None of the values below was calculated or measured; each is a machine-learned estimate of what the named method would yield. Some random noise has been added.

Density functional theory with ML-estimated r²SCAN+rVV10 puts the relaxed adhesion energy (work per area to split the interface, minimized over which surface keeps the impurity) for an overlayer of Pd(111) on HfO2(101) (tetragonal zirconia type) with 4.5e14 atoms/cm² of zirconium at the buried interface (remark: this method failed a lab check: a work of adhesion's change between two substrates) at 1.8 J/m2.
The value we adopt for the ML-estimated r²SCAN+rVV10 relaxed interfacial work of separation of Cu(111)/rutile-type RuO2(110) with 0.60 ML of chlorine between film and substrate (remark: this method has passed no lab check, and failed one on pairs that react) is 0.6 J/m2.
The ML-estimated DFT-r2SCAN data give the work of separation (relaxed, with the impurity staying on whichever surface gives the lower energy) for the Ru(0001)/Sr-ended orthorhombic perovskite-type SrSnO3(010) interface after the addition of carbon at a coverage of 0.20 ML (remark: not checked against measurements) as 0.8 J/m2.
System: Re(0001) in contact with zircon-type YVO4(100) across an interface containing chromium at a dose of 3.4e14 cm^-2 (remark: not checked against measurements); functional: ML-estimated DFT-r2SCAN; relaxed separation work (lower of the values for leaving the impurity on the film or on the substrate): 1.2 J/m2.
For a system consisting of Al3Sc(111) deposited over an amount of nitrogen equivalent to 0.70 ML on FeB-type TiSi(001) (remark: not checked against measurements), the ML-estimated DFT-r2SCAN work of separation (relaxed separated slabs minus the joined interface, per unit area, with the impurity on its preferred side) is 1.4 J/m2.
